formula & symmetry & functional & result \\
\hline
Sr2PbCO6 & P212121 & ML-r²SCAN, quasi-harmonic to first order & direction-averaged linear expansion coefficient αL(300 K) computed with the r2SCAN functional 11.8 ppm/°C \\
UCrC₂ & Pnma & ML-r²SCAN, quasi-harmonic to first order & direction-averaged linear expansion coefficient αL(300 K) computed with the r2SCAN functional 6.1 ppm/°C \\
Bi2ScIrO8 & Cmmm & ML-r²SCAN, quasi-harmonic to first order & direction-averaged linear expansion coefficient αL(300 K) computed with the r2SCAN functional 6.2 ppm/°C \\
ordered TiGe₀.₁₂₅Si₀.₈₇₅ & P1̄ & ML-r²SCAN, quasi-harmonic to first order & direction-averaged linear expansion coefficient αL(300 K) computed with the r2SCAN functional 8.3 ppm/°C \\
La4ZnIn3 & P4/mmm & ML-r²SCAN, quasi-harmonic to first order & direction-averaged linear expansion coefficient αL(300 K) computed with the r2SCAN functional 13.8 ppm/°C \\
LaPdSbO & P4/nmm & ML-DFT-r2SCAN & direction-averaged coefficient of linear thermal expansion (CLTE) at room temperature 14.3 ppm/°C \\
Lu3Mo6C8 & P-4 & ML-r²SCAN, quasi-harmonic to first order & direction-averaged linear expansion coefficient αL(300 K) computed with the r2SCAN functional 5.7 ppm/°C \\
Sr₄SiP₄ & P4̄3n & ML-r²SCAN+rVV10, quasi-harmonic to first order & direction-averaged linear expansion coefficient αL(300 K) computed with the r2SCAN functional 11.2 ppm/°C \\
FrCsRbYF₆ & Fm3̄m & ML-DFT-r2SCAN & direction-averaged coefficient of linear thermal expansion (CLTE) at room temperature 24.8 ppm/°C \\
LaY₃N₄ & Fm3̄m & ML-DFT-r2SCAN & direction-averaged coefficient of linear thermal expansion (CLTE) at room temperature 10.1 ppm/°C \\
ordered Mg₀.₅Zn₄.₅Sn & P4̄m2 & ML-r²SCAN, quasi-harmonic to first order & direction-averaged linear expansion coefficient αL(300 K) computed with the r2SCAN functional 24.6 ppm/°C \\
W₂MnFe₃ & P6₃/mmc & ML-r²SCAN, quasi-harmonic to first order & direction-averaged linear expansion coefficient αL(300 K) computed with the r2SCAN functional 7.5 ppm/°C \\
KSr2InF8 & I4/mmm & ML-r²SCAN, quasi-harmonic to first order & direction-averaged linear expansion coefficient αL(300 K) computed with the r2SCAN functional 20.3 ppm/°C \\
Gd₃CoGe₂ & Pnma & ML-r²SCAN, quasi-harmonic to first order & direction-averaged linear expansion coefficient αL(300 K) computed with the r2SCAN functional 11.6 ppm/°C \\
Si3Te4 & C2/m & ML-r²SCAN, quasi-harmonic to first order & direction-averaged linear expansion coefficient αL(300 K) computed with the r2SCAN functional 18.2 ppm/°C \\
FeAl2Ge & P21/m & ML-r²SCAN, quasi-harmonic to first order & direction-averaged linear expansion coefficient αL(300 K) computed with the r2SCAN functional 13.5 ppm/°C \\
Ce₃CBi & Pm3̄m & ML-DFT-r2SCAN & direction-averaged coefficient of linear thermal expansion (CLTE) at room temperature 10.0 ppm/°C \\
Hf₂Rh₂₁B₆ & Fm3̄m & ML-DFT-r2SCAN & direction-averaged coefficient of linear thermal expansion (CLTE) at room temperature 8.2 ppm/°C \\
Ba₃Ac₄O₉ & R3 & ML-DFT-r2SCAN & direction-averaged coefficient of linear thermal expansion (CLTE) at room temperature 7.9 ppm/°C \\
V₆Ni₁₂Ge₃PtC₂ & P1 & ML-DFT-r2SCAN & direction-averaged coefficient of linear thermal expansion (CLTE) at room temperature 9.8 ppm/°C \\
Ca₄Co₃SeO₉ & I4̄ & ML-DFT-r2SCAN & direction-averaged coefficient of linear thermal expansion (CLTE) at room temperature 12.2 ppm/°C \\
Ti₁₄Mo₂H₈C₇O & Immm & ML-r²SCAN, quasi-harmonic to first order & direction-averaged linear expansion coefficient αL(300 K) computed with the r2SCAN functional 6.8 ppm/°C \\
HfWO₄ & P2/c & ML-DFT-r2SCAN & direction-averaged coefficient of linear thermal expansion (CLTE) at room temperature 4.3 ppm/°C \\
LiY₁₂Co₆ & Im3̄ & ML-r²SCAN, quasi-harmonic to first order & direction-averaged linear expansion coefficient αL(300 K) computed with the r2SCAN functional 11.7 ppm/°C \\
Li2MgSi & P-43m & ML-r²SCAN, quasi-harmonic to first order & direction-averaged linear expansion coefficient αL(300 K) computed with the r2SCAN functional 26.3 ppm/°C \\
LaAgO₂ & R3̄m & ML-r²SCAN, quasi-harmonic to first order & direction-averaged linear expansion coefficient αL(300 K) computed with the r2SCAN functional 2.7 ppm/°C \\
Na₁₉Sb₁₃Bi₈O₄₀ & P1 & ML-r²SCAN+rVV10, quasi-harmonic to first order & direction-averaged linear expansion coefficient αL(300 K) computed with the r2SCAN functional 10.7 ppm/°C \\
Fe₂MnAl & Fm3̄m & ML-DFT-r2SCAN & direction-averaged coefficient of linear thermal expansion (CLTE) at room temperature 11.9 ppm/°C \\
TiSi₄Ru & Cmmm & ML-r²SCAN, quasi-harmonic to first order & direction-averaged linear expansion coefficient αL(300 K) computed with the r2SCAN functional 8.1 ppm/°C \\
Fr2TcF6 & P-3m1 & ML-DFT-r2SCAN & direction-averaged coefficient of linear thermal expansion (CLTE) at room temperature 27.2 ppm/°C \\
Li₃VO₄ & I4̄2m & ML-DFT-r2SCAN & direction-averaged coefficient of linear thermal expansion (CLTE) at room temperature 14.7 ppm/°C \\
CoSnTa₂O₈ & Immm & ML-r²SCAN, quasi-harmonic to first order & direction-averaged linear expansion coefficient αL(300 K) computed with the r2SCAN functional 4.8 ppm/°C \\